Surrogate-model predictions

formula & functional & work of interfacial separation [J/m²] \\
\hline
Ba2ZnAs2(010) deposited on HoN(100) & ML-predicted r²SCAN+rVV10 & 0.66 \\